Surrogate-model predictions

Formula & Functional & Remark & Result \\
\hline
Os(0001) [P6$_3$/mmc]/SrGa$_4$(101) [I4/mmm] & surrogate r2SCAN+rVV10 & - & separation work 3.43 J/m² \\
ZrSi(001) [Cmcm]/Pt$_2$Ge(10$\bar{1}$1) [P$\bar{6}$2m] & surrogate r2SCAN+rVV10 & - & separation work 3.82 J/m² \\
YB$_4$(001) [P4/mbm]/In(001) [I4/mmm] & surrogate r2SCAN+rVV10 & - & separation work 1.97 J/m² \\
Ga$_2$O$_3$(100) (β-gallia structure)–Sr(001) interface & surrogate r2SCAN+rVV10 & this method failed a lab check: a work of adhesion's change between two substrates & ideal work of separation (W$_{sep}$) 1.13 J/m² \\
Ti(10$\bar{1}$0) [P6$_3$/mmc]/Rb$_2$HgO$_2$(101) [I4/mmm] & surrogate r2SCAN+rVV10 & this method failed a lab check: work of separation & separation work 2.64 J/m² \\
ScSb(100) [Fm$\bar{3}$m]/K(110) [Im$\bar{3}$m] & surrogate r2SCAN+rVV10 & - & separation work 0.71 J/m² \\
ThSe(100) [Fm$\bar{3}$m]/V$_3$B$_4$(110) [Immm] & surrogate r2SCAN+rVV10 & - & separation work 2.62 J/m² \\
TaIr$_3$(111) [Pm$\bar{3}$m]/TiSi$_2$(010) [Fddd] & surrogate r2SCAN+rVV10 & - & separation work 4.55 J/m² \\